Surrogate-model predictions for real and hypothetical materials (not calculations)

## KNb2Tl4AgF12 [Fm-3m]
ML-HSE06 hybrid DFT results
estimated E$_{gap}$: 2.01 eV

## monoclinic Sn$_{3}$Ti$_{2}$O$_{10}$ [P2$_{1}$]
ML-HSE06 hybrid DFT results
estimated E$_{gap}$: 3.73 eV

## triclinic RuSn$_{11}$Pb$_{8}$Br$_{32}$ [P1]
ML-HSEsol results
estimated E$_{gap}$: 2.19 eV

## rhombohedral Zr$_{3}$YSi$_{3}$O$_{12}$N [R3]
ML-DD-RSH-CAM results
estimated E$_{gap}$: 6.32 eV

## rhombohedral RhNaS$_{2}$ [R$\bar{3}$m]
ML-HSE06 hybrid DFT results
estimated E$_{gap}$: 2.05 eV

## FrK(OH)2 [P21]
ML-HSE06 hybrid DFT results
estimated E$_{gap}$: 4.95 eV

## hexagonal Zr$_{3}$AsN$_{3}$ [P6$_{3}$mc]
ML-HSE06 hybrid DFT results
estimated E$_{gap}$: 0.20 eV

## tetragonal Hg$_{4}$I$_{3}$Br [I$\bar{4}$2m]
ML-HSE06 hybrid DFT results
estimated E$_{gap}$: 2.04 eV

## BaAgScSe3 [P21/m]
ML-HSE06 hybrid DFT results
estimated E$_{gap}$: 1.42 eV

## orthorhombic Sc$_{4}$O$_{3}$SCl$_{4}$ [Cmm2]
ML-DD-RSH-CAM with spin-orbit coupling results
estimated E$_{gap}$: 5.21 eV

## orthorhombic MoO$_{2}$F [Cmc2$_{1}$]
ML-HSE06 hybrid DFT results
estimated E$_{gap}$: 0.42 eV

## orthorhombic HgF$_{2}$ [Pnma]
ML-G0W0 with spin-orbit coupling results
estimated E$_{gap}$: 3.36 eV

## TiTcO4 [Cmmm]
ML-HSE06 hybrid DFT results
estimated E$_{gap}$: 1.84 eV

## orthorhombic AuLaS$_{2}$ [Pnnm]
ML-HSE06 hybrid DFT results
estimated E$_{gap}$: 2.28 eV

## orthorhombic InAlNa$_{6}$As$_{4}$ [Pmmm]
ML-HSE06 hybrid DFT results
estimated E$_{gap}$: 1.17 eV

## orthorhombic AlScMg$_{2}$O$_{5}$ [Cmcm]
ML-DD-r2SCANH with spin-orbit coupling results
estimated E$_{gap}$: 7.51 eV

## cubic Sc$_{9}$S$_{8}$ [Fm$\bar{3}$m]
ML-HSE06 hybrid DFT results
estimated E$_{gap}$: 0.00 eV

## Yb3NdPt4Rh2O19 [P2]
ML-G0W0 with spin-orbit coupling results
remark: 4f levels left out
estimated E$_{gap}$: 0.70 eV

## Ti3V2Ga2O5F7 [P2/m]
ML-HSE06 hybrid DFT results
estimated E$_{gap}$: 1.00 eV

## tetragonal CdY$_{2}$ [I4/mmm]
ML-PBE0 results
estimated E$_{gap}$: 0.07 eV

## HgZr(BO3)2 [R-3]
ML-HSE06 hybrid DFT results
estimated E$_{gap}$: 4.13 eV

## Cs2TeIClF4 [C2/c]
ML-HSE06 hybrid DFT results
estimated E$_{gap}$: 3.97 eV

## triclinic Zn$_{3}$Ba$_{3}$SeO$_{7}$ [P1]
ML-DD-RSH-CAM with spin-orbit coupling results
estimated E$_{gap}$: 4.10 eV

## orthorhombic C$_{2}$H$_{5}$LiO$_{2}$ [Pbca]
ML-HSE06 hybrid DFT results
estimated E$_{gap}$: 7.03 eV

## hexagonal PtCa [P6$_{3}$/mmc]
ML-HSE06 hybrid DFT results
estimated E$_{gap}$: 0.00 eV

## monoclinic Mn$_{3}$Sc$_{3}$Li$_{6}$Se$_{8}$O$_{4}$ [Pm]
ML-HSE06 hybrid DFT results
estimated E$_{gap}$: 0.13 eV

## cubic Li$_{3}$Sb [Fm$\bar{3}$m]
ML-HSEsol results
estimated E$_{gap}$: 1.09 eV

## monoclinic SnInCdCl$_{5}$ [C2/c]
ML-HSE06 hybrid DFT results
estimated E$_{gap}$: 3.59 eV

## TlYSe2 [R-3m]
ML-HSE06 hybrid DFT results
estimated E$_{gap}$: 1.69 eV

## Ca6Se3I4Br2 [P21]
ML-HSE06 hybrid DFT results
estimated E$_{gap}$: 4.10 eV

## BiPtSbO6 [P312]
ML-HSE06 hybrid DFT results
estimated E$_{gap}$: 2.92 eV

## tetragonal Sr$_{4}$SbNTe [P4/nmm]
ML-HSE06 hybrid DFT results
estimated E$_{gap}$: 1.27 eV